# Values estimated by a neural network for possibly hypothetical materials (not simulated directly)

With ML-HSE, we obtain for Br4Ca5Ce5O6 in P-42m a predicted bandgap energy of 0.00 eV. With ML-HSE, we obtain for HO5TiV in P-42m a predicted bandgap energy of 3.69 eV. With ML-HSEsol, we obtain for RaCd18Hg17S36 (radium cadmium mercury sulfide) in P-4m2 a predicted bandgap energy of 1.23 eV. With ML-HSE, we obtain for Pt35B37 in P-42m a predicted bandgap energy of 0.00 eV. Calculations on Cs3Pb2SnCl9 (cesium lead tin chloride) in P-3m1 with ML-HSE yield a predicted bandgap energy of 2.32 eV. With ML-DD-r2SCANH with spin-orbit coupling, we obtain for Ga8S5Si2Te6 in C2/c a predicted bandgap energy of 2.06 eV. With ML-HSE, we obtain for AtCrSe in I4_1md a predicted bandgap energy of 0.90 eV. With ML-DD-r2SCANH with spin-orbit coupling, we obtain for CsPbYI6 (cesium lead yttrium iodide) in P312 a predicted bandgap energy of 4.73 eV. With ML-HSE, we obtain for Ti2Te3 in Pbcn a predicted bandgap energy of 0.05 eV. Calculations on Zn2SnSe3 (zinc tin selenide) in P3_221 with ML-evGW0 yield a predicted bandgap energy of 2.19 eV. Calculations on Cs2SSe4 in P-1 with ML-HSE06+D3 yield a predicted bandgap energy of 1.77 eV. Calculations on Zn2W3O8 in P213 with ML-HSE yield a predicted bandgap energy of 2.51 eV.